Estimates from a network trained on simulations (not first-principles results):

Q: What does ML-DFT-HSE06 give for a Pd antisite on the Ta site (Pd_Ta) in Ta2Pd3O8 (tantalum palladium oxide) (#55) (remark: further charges may be stable)?
A: The trap level E_t − E_v (+/0) is 0.2 eV.

Task: estimate the ML-DFT-HSE06 result for Nb on As's site in Mg3Ga9As11 (R3m) (remark: further charges may be stable).
Answer: trap level E_t − E_v (+/0) 0.3 eV

Task: estimate the ML-r²SCAN with HSE06 band edges result for a missing Se atom (v_Se) in Ga2Ag6HgSe6 (gallium silver mercury selenide) (#3) (remark: further charges may be stable).
Answer: trap level E_t − E_v (+/0) 0.5 eV

Q: What does ML-r²SCAN with HSE06 band edges give for a Sc-for-Ba substitution (Sc_Ba) in Ti2Ba8Sb3N13 (#212) (remark: further charges may be stable)?
A: The trap level E_t − E_v (+/0) is 2.5 eV.